Values estimated by a neural network for known or invented materials (not simulated directly):

1. Ce (001)/BaO-ended BaTiO3 (001): ML-r2SCAN+rVV10 with HSE06 band edges electron barrier 0.0 eV
2. O-doped Ir at 400 K: ML-r²SCAN free energy of segregation to grain boundaries -1.4 eV
3. In0.625Al0.375As0.5P0.5/In0.8125Ga0.1875P on InP(001): ML-HSE06 + spin-orbit coupling (remark: this method failed a lab check) electron barrier from the first layer into the second -0.2 eV
4. Rb2BaP2O7 [Cmc21]: ML-r²SCAN electronic permittivity 2.5